{"compound": "amorphous Hf42Ge34Ti24 oxide", "method": "ML-r2SCAN+rVV10", "remark": "a learned potential made the glass", "density (d) [g/cm^3]": 6.30}
{"compound": "non-crystalline GeSbSe (atomic ratio Ge:Sb:Se = 15:28:57)", "method": "ML-r2SCAN+rVV10", "remark": "a learned potential made the glass", "density (d) [g/cm^3]": 4.96}
{"compound": "non-crystalline GeSiTeS (atomic ratio Ge:Si:Te:S = 11:21:45:23)", "method": "ML-r2SCAN+rVV10", "remark": "a learned potential made the glass", "density (d) [g/cm^3]": 3.96}
{"compound": "non-crystalline Si38.7Al1.6O19.1N40.6", "method": "ML-r2SCAN+rVV10", "remark": "a learned potential made the glass", "density (d) [g/cm^3]": 2.89}
{"compound": "amorphous Si74Ni26", "method": "ML-r2SCAN", "remark": "a learned potential made the glass", "density (d) [g/cm^3]": 4.39}
{"compound": "non-crystalline GeSiSe (atomic ratio Ge:Si:Se = 18:56:26)", "method": "ML-r2SCAN+rVV10", "remark": "a learned potential made the glass", "density (d) [g/cm^3]": 3.64}
{"compound": "non-crystalline GeSiTeSe (atomic ratio Ge:Si:Te:Se = 12:24:46:18)", "method": "ML-r2SCAN+rVV10", "remark": "a learned potential made the glass", "density (d) [g/cm^3]": 4.35}
{"compound": "non-crystalline Hf15.4Si10.5Ca5.3Zr3.9O64.9", "method": "ML-r2SCAN+rVV10", "remark": "a learned potential made the glass", "density (d) [g/cm^3]": 5.91}
{"compound": "non-crystalline Y29.1Hf7.6Sc3.2O53.6N6.6", "method": "ML-r2SCAN+rVV10", "remark": "a learned potential made the glass", "density (d) [g/cm^3]": 5.88}
{"compound": "non-crystalline SiSeS (atomic ratio Si:Se:S = 14:19:67)", "method": "ML-r2SCAN+rVV10", "remark": "a learned potential made the glass", "density (d) [g/cm^3]": 2.38}
{"compound": "non-crystalline Ta21Ba8.9Hf3O67.2", "method": "ML-r2SCAN+rVV10", "remark": "a learned potential made the glass", "density (d) [g/cm^3]": 7.23}
{"compound": "amorphous Ta92Al8 oxide", "method": "ML-r2SCAN+rVV10", "remark": "a learned potential made the glass", "density (d) [g/cm^3]": 7.22}
{"compound": "non-crystalline SiAsTeSe (atomic ratio Si:As:Te:Se = 13:12:34:41)", "method": "ML-r2SCAN+rVV10", "remark": "a learned potential made the glass", "density (d) [g/cm^3]": 4.48}
{"compound": "amorphous Al66B14P20", "method": "ML-r2SCAN", "remark": "a learned potential made the glass", "density (d) [g/cm^3]": 3.22}
{"compound": "amorphous Ni75B25", "method": "ML-r2SCAN", "remark": "a learned potential made the glass", "density (d) [g/cm^3]": 8.30}
{"compound": "amorphous Ge45As17Te28Se10", "method": "ML-r2SCAN+rVV10", "remark": "a learned potential made the glass", "density (d) [g/cm^3]": 5.23}